Approximate values: calculated results with some random noise added.

Next is migration of the S interstitial in zinc-blende BN (F-43m, net charge 0), where approximate r2SCAN puts the migration barrier (in all three dimensions) at 4.66 eV.
Result for a N_{i}-C_{Ga} pair in GaN, approximate HSE06 level, binding energy (positive if they attract) (between neutral defects): 4.23 eV.
With approximate r2SCAN, the solute-vacancy binding energy (positive if they attract) for Ge migration by the vacancy mechanism in Ir (Fm-3m, fcc, on Ir's site, paired with a vacancy of Ir) is about 0.4 eV.
Property: binding energy (positive if they attract) (between neutral defects); system: a W_{In}-Ga_{In} pair in bixbyite In2O3 (Ia-3); approximate HSE06 value: 0.30 eV.
Note that the approximate r2SCAN migration barrier (in all three dimensions) for migration of the Ti interstitial in AlAs (singly positive, unpaired electrons: 3) is about 2.3 eV.
Question: For a film of Ru2Si on AlGaSb2 (110) (remark: this method failed a lab check: a barrier's change between two contacts on one III–V crystal; this method failed a lab check: a barrier's change between two nitrides or other such compounds on Si or Ge), what is the electron barrier in approximate r2SCAN with HSE06 band edges? Answer: about 0.60 eV.
The approximate r2SCAN (VASP, relaxed) number for the segregation energy from the bulk of S_Si at the a-Ti0.50Si0.50/Si contact (plane 4, site 8, 4 Si neighbours, wide sample 9) is about -0.65 eV.
For the unrelaxed work of separation of monolayer h-BN on NbSe2, approximate r2SCAN+rVV10 yields about 0.20 J/m².
Density functional theory with approximate r2SCAN (Ansatz, on a learned potential's structure, mesh ang: 32) puts the segregation energy per defect for the tungsten Σ19(116) boundary with B incorporated interstitially at position no. 2 at -3.91 eV.
For migration of the Ni interstitial in bixbyite Sc2O3 (Ia-3, doubly positive, unpaired electrons: 2), we find the approximate HSE06 migration barrier (in all three dimensions) to be 1.5 eV.
Next is a B_{Si}-As_{Si} pair in Si, where approximate HSE06 puts the binding energy (positive if they attract) (Fermi level at mid-gap) at about 0.4 eV.
Note that the approximate r2SCAN unrelaxed work of separation for a largely disordered Ti3La/a-ZrO2 gate stack (remark: a learned potential made the glass) is 4.69 J/m².
The transition level above valence band (+2/0) for a F_{N}-As_{N} pair in GaN, according to approximate r2SCAN, is 1.20 eV.
Property: upper bound on the migration barrier (in all three dimensions); system: migration of the B interstitial in Ru; approximate r2SCAN value: 2.06 eV.
The approximate HSE06 functional places the binding energy (positive if they attract) (between neutral defects) for P on In's site next to Zn on In's site in zinc-blende InP (F-43m) at about 1.13 eV.
Entry for migration of the Br interstitial in monoclinic HfO2 (P2_1/c, singly negative) (remark: The r2SCAN search in 240 sites also met a path whose top is at only about 1.2 eV): approximate r2SCAN upper bound on the migration barrier (in all three dimensions) = about 2.98 eV.
Q: What is the approximate r2SCAN solute-vacancy binding energy (positive if they attract) for vacancy-mediated vanadium diffusion on the Ti sublattice in hcp Ti (P6_3/mmc) (remark: The search reached its limit of time before it had tried every likely hop, so a lower path is likelier than usual)? A: about 0.11 eV.
In this work, the binding energy (positive if they attract) (C_Ga(+1) + C_Ga(+1) + 2 e⁻ → C_Ga–C_Ga(0)) for a C_{Ga}-C_{Ga} pair in GaN at the approximate HSE06 level is about 2.23 eV.
